| Formula | Space group | Case | Method | Remark | Result |
|---|---|---|---|---|---|
| TaPt3 on AlP(110) | - | - | ML-DFT-r2SCAN | - | interface energy per unit area 0.88 J/m2 |
| Sc2TlO | Cmcm | O migration by the interstitial mechanism, path: the easiest | ML-r²SCAN on a learned potential's paths | - | activation barrier for hopping 1.15 eV |
| CuPt | C2/m | - | ML-DFT-PBEsol | - | room-temperature resistivity 5.2 μΩ·cm |
| BaMoO4 | P21/c | Ba-site Mn | ML-DFT-HSE06 | further charges may be stable | trap level E_t − E_v (+/0) 1.97 eV |
| Ba2PdCu3Si4 | P-4m2 | - | ML-DFT-r2SCAN | - | shear modulus μ 40.6 GPa |
| fcc Ag (111)/hexagonal AlN (10-10), fit 2 | - | - | ML-r²SCAN+rVV10 with HSE06 band edges | this method failed a lab check | Schottky barrier Φ_n 3.13 eV |
| GaMo4Te8 | F-43m | - | ML-DFT-HSE06 | - | estimated band gap 0.63 eV |
| MoPt6Au | P4/mmm | - | ML-DFT-r2SCAN | - | intraband plasma frequency 3.94 eV |
| As3Se5 | P2/c | - | ML-r²SCAN+U | without LO-TO splitting | highest-frequency Γ mode without LO–TO splitting 285 cm^-1 |
| TiO2-terminated cubic perovskite-structured SrTiO3 (001)–Ir (111) interface | - | - | ML-r²SCAN+rVV10 with HSE06 band edges | - | Schottky barrier Φ_n 0.64 eV |
| AlSr on amorphous SiO2 | - | - | ML-DFT-r2SCAN | a learned potential made the glass; this method failed a lab check | eWF 2.87 eV |
| TlAg3Ga20S32 | I-42m | - | ML-DFT-HSE06 | - | estimated band gap 2.43 eV |
| LaLuO3/KTaO3, pseudomorphic on LaGaO3(001) | - | - | an ML model of a dielectric-dependent hybrid with spin–orbit coupling | this method failed a lab check | E_v(LaLuO3) - E_v(KTaO3) 0.68 eV |
| β′-NbRu (101)/trigonal Cs2PtC2 (11-20) | - | - | ML-r²SCAN+rVV10 with HSE06 band edges | this method failed a lab check | Schottky barrier Φ_n 0.54 eV |
| BaVO2(NpO4) | P21/c | (010) slab, from the bulk band edges | ML-DFT-HSE06 | - | valence band maximum below the vacuum level 6.57 eV |
| cubic LiBr (100)/cubic Mg2Ge (110) | - | - | ML-r²SCAN+rVV10 with HSE06 band edges | - | E_v(LiBr) - E_v(Mg2Ge) -4.09 eV |
| wolframite InNbO4 | - | Nb-site Al, under the most favorable growth conditions for the defect | ML-r²SCAN with HSE06 band edges | further charges may be stable | ΔH_f (E_F = E_VBM + E_g/2) 1.34 eV |
| Ga2Ge7 | R-3m | (0001) slab | ML-RPBE | - | RPBE E_ad(CO) -0.25 eV |
| P6/mmm SrPd5(0001) on P4/nmm CaHCl(001) | - | - | ML-r²SCAN+rVV10 | this method failed a lab check | ideal work of separation 0.70 J/m2 |
| amorphous 70.4HfO2-27.6SrO-2Sc2O3 (mol%) | - | - | ML-r²SCAN+rVV10 | a learned potential made the glass | E_form -3.66 eV atom⁻¹ |
| Sc4C5 | Pbam | neutral Sc-site vacancy, Sc-rich chemical potentials | ML-DFT-r2SCAN | - | energy of formation 4.39 eV |
| BeAs4 | P41212 | at 300 K | ML-DFT-r2SCAN | - | isotope-pure lattice thermal conductivity (LTC) 5.8 W/(m·K) |
| hexagonal PdTe (0001) grown on hexagonal LaSeF (0001), fit 4 | - | - | ML-r²SCAN+rVV10 | this method failed a lab check | ideal work of separation 0.66 J/m2 |
| 1L GaTe/TaN (100) interface | - | - | ML-r²SCAN+rVV10 | - | ideal work of separation (unrelaxed) 1.34 J/m2 |